{"compound": "amorphous Co86Sc14", "method": "ML-r2SCAN meta-GGA", "remark": "a learned potential made the glass", "energy of formation ΔE_f [eV atom⁻¹]": 0.00}
{"compound": "YLaP", "space_group": "I4/mmm, No. 139", "method": "ML-r2SCAN meta-GGA", "plasma energy [eV]": 2.99}